These calculated values have been blurred a little, so none is exact.

For the complex formed by a Mn-for-Ga substitution and a Si-for-Ga substitution in hexagonal gallium mononitride, we find the approximate HSE binding energy (EF at the VBM, > 0 is attractive) to be about -1.03 eV.
The ΔEc (K2SO4 relative to Sb2Te3) that approximate r2SCAN+rVV10 with HSE06 band edges assigns to the K2SO4(100) [Pnma]/Sb2Te3(0001) [R-3m] interface is 6.01 eV.
Entry for the BaTiO3/K0.5Ag0.5SbO3 heterojunction, strained to SrTiO3 (001): approximate dielectric-dependent hybrid+SOC ΔEv (BaTiO3 relative to K0.5Ag0.5SbO3) = about 0.01 eV.
Estimated interfacial segregation energy (Ge bulk reference) for N_Ge or N_Si at the Ge/Si0.25Ge0.75(001) heterointerface (sheet concentration of 1.59×10¹⁴ atoms/cm²) (remark: another sort of site lies lower; the alloy is an ordered stand-in) (approximate HSE): about -0.17 eV.
As for Be hopping between interstitial positions in diamond-cubic carbon (Fd-3m, doubly positive), the migration barrier for 3D diffusion with approximate r²SCAN comes out at 1.08 eV.
When Br hopping between interstitial positions in zinc-blende boron monoarsenide (F-43m, singly negative) is treated with approximate r²SCAN, the migration barrier for 3D diffusion is about 1.34 eV.
The approximate HSE number for the (1-/0) CTL above the VBM of the complex formed by a C-for-O substitution and a Li interstitial in baddeleyite-type hafnium dioxide is 3.4 eV.
System: the Ag2BaSnSe4(001) [I222]/ZnGa2S4(100) [I-4] interface; functional: approximate r2SCAN+rVV10 with HSE06 band edges; ΔEc (Ag2BaSnSe4 relative to ZnGa2S4): about 1.06 eV.
In approximate HSE, the binding energy (C_N[0] + Y_Al[0] -> (C_N-Y_Al)[0], > 0 is attractive) associated with the complex formed by a C-for-N substitution and an Y-for-Al substitution in w-aluminium nitride is about 0.8 eV.
Modelling the complex formed by an Al-for-Zn substitution and a H interstitial in zinc telluride (F-43m) with approximate HSE, one finds that the binding energy (neutral pair from neutral constituents, > 0 is attractive) is 2.2 eV.
